tetragonal AgGaS2 (101)/cubic FeS2 (100) by ML-r2SCAN+rVV10 with HSE06 band edges → valence-band offset (AgGaS2 minus FeS2) 0.37 eV
cubic KMgF3 (100)/orthorhombic SnS (100) by ML-r2SCAN+rVV10 with HSE06 band edges → valence-band offset (KMgF3 minus SnS) -4.62 eV
tetragonal FeGa3 (101)/orthorhombic BaMgF4 (010) by ML-r2SCAN+rVV10 with HSE06 band edges → valence-band offset (FeGa3 minus BaMgF4) 6.04 eV
Fm-3m NaBr(110) on Cmc21 Sr2Nb2O7(010) by ML-r2SCAN+rVV10 with HSE06 band edges → valence-band offset (NaBr minus Sr2Nb2O7) 0.86 eV
tetragonal Sr2ZnN2 (110)/cubic BAs (110) by ML-r2SCAN+rVV10 with HSE06 band edges → valence-band offset (Sr2ZnN2 minus BAs) -0.39 eV
orthorhombic Ge2ON2 (010)/trigonal Mg3Sb2 (10-11), fit 2 by ML-r2SCAN+rVV10 with HSE06 band edges → valence-band offset (Ge2ON2 minus Mg3Sb2) -2.83 eV
bixbyite Dy2O3 (110)/monoclinic V2O5 (001) by ML-r2SCAN+rVV10 with HSE06 band edges (remark: 4f levels left out) → valence-band offset (Dy2O3 minus V2O5) 1.69 eV
Pnma GeS(100) on R-3m LiRhO2(0001) by ML-r2SCAN+rVV10 with HSE06 band edges → valence-band offset (GeS minus LiRhO2) -0.22 eV
rhombohedral BaTiO3 (11-20)/cubic C (100) by ML-r2SCAN+rVV10 with HSE06 band edges → valence-band offset (BaTiO3 minus C) -2.31 eV
cubic Xe (110)/cubic ZnAl2O4 (110) by ML-r2SCAN+rVV10 with HSE06 band edges → valence-band offset (Xe minus ZnAl2O4) -0.04 eV
hexagonal MoS2 (0001)/cubic SrF2 (110) by ML-r2SCAN+rVV10 with HSE06 band edges → valence-band offset (MoS2 minus SrF2) 3.10 eV
cubic SrN2O6 (100)/orthorhombic MgSiN2 (100) by ML-r2SCAN+rVV10 with HSE06 band edges → valence-band offset (SrN2O6 minus MgSiN2) -2.54 eV
I41/amd LuPO4(100) on F-43m InAs(110), fit 2 by ML-r2SCAN+rVV10 with HSE06 band edges → valence-band offset (LuPO4 minus InAs) -3.85 eV
orthorhombic RuAs2 (101)/orthorhombic Sr3As4 (110) by ML-r2SCAN+rVV10 with HSE06 band edges → valence-band offset (RuAs2 minus Sr3As4) 0.13 eV
cubic SrF2 (110)/orthorhombic RbO (011) by ML-r2SCAN+rVV10 with HSE06 band edges → valence-band offset (SrF2 minus RbO) -5.18 eV
cubic Li2Te (110)/cubic ZnGa2O4 (100) by ML-r2SCAN+rVV10 with HSE06 band edges → valence-band offset (Li2Te minus ZnGa2O4) 3.01 eV
Fm-3m LiBr(100) on I4/mmm Ba3In2O6(001) by ML-r2SCAN+rVV10 with HSE06 band edges → valence-band offset (LiBr minus Ba3In2O6) -0.16 eV
Fm-3m NaF(100) on P-3m1 Pr2O2Se(0001) by ML-r2SCAN+rVV10 with HSE06 band edges (remark: 4f levels left out) → valence-band offset (NaF minus Pr2O2Se) -4.74 eV
mullite-type Bi2Al4O9 (100)/orthorhombic Pb2OClF (001) by ML-r2SCAN+rVV10 with HSE06 band edges → valence-band offset (Bi2Al4O9 minus Pb2OClF) 0.64 eV
tetragonal Cu2ZnGeSe4 (001)/orthorhombic Sb2Se3 (100), fit 2 by ML-r2SCAN+rVV10 with HSE06 band edges → valence-band offset (Cu2ZnGeSe4 minus Sb2Se3) 0.80 eV
orthorhombic Sr2Ta2O7 (010)/chalcopyrite-type ZnSnSb2 (110) by ML-r2SCAN+rVV10 with HSE06 band edges → valence-band offset (Sr2Ta2O7 minus ZnSnSb2) -3.74 eV
Pm-3m CsCl(110) on P-3m1 Ag2BaS2(10-11) by ML-r2SCAN+rVV10 with HSE06 band edges → valence-band offset (CsCl minus Ag2BaS2) -2.43 eV
P63/mmc GaS(0001) on Pnma SrGd2O4(001) by ML-r2SCAN+rVV10 with HSE06 band edges (remark: 4f levels left out) → valence-band offset (GaS minus SrGd2O4) 0.21 eV
P-6m2 GaSe(0001) on Immm K2PtS2(011) by ML-r2SCAN+rVV10 with HSE06 band edges → valence-band offset (GaSe minus K2PtS2) -1.02 eV
cubic GaAs (111)B/hexagonal CaIn2P2 (0001), fit 2 by ML-r2SCAN+rVV10 with HSE06 band edges → valence-band offset (GaAs minus CaIn2P2) -0.25 eV
hexagonal K3P (10-10)/hexagonal GaN (11-20) by ML-r2SCAN+rVV10 with HSE06 band edges → valence-band offset (K3P minus GaN) 2.10 eV
cubic PbS (100)/t-HfO2 (101) by ML-r2SCAN+rVV10 with HSE06 band edges → valence-band offset (PbS minus HfO2) 3.24 eV
cubic Si (110)/trigonal SrMg2Bi2 (0001) by ML-r2SCAN+rVV10 with HSE06 band edges → valence-band offset (Si minus SrMg2Bi2) -0.55 eV
cubic CaS (100)/hexagonal InGaO3 (0001), fit 2 by ML-r2SCAN+rVV10 with HSE06 band edges → valence-band offset (CaS minus InGaO3) 2.12 eV
orthorhombic CaNb2O4 (100)/cubic GaN (100) by ML-r2SCAN+rVV10 with HSE06 band edges → valence-band offset (CaNb2O4 minus GaN) 2.01 eV
P-421m AgYTe2(100) on F-43m SiGe(110) by ML-r2SCAN+rVV10 with HSE06 band edges → valence-band offset (AgYTe2 minus SiGe) -0.44 eV
B3 AlSb (110)/tetragonal Si3Ge (112) [diamond structure (110)] by ML-r2SCAN+rVV10 with HSE06 band edges → valence-band offset (AlSb minus Si3Ge) -0.33 eV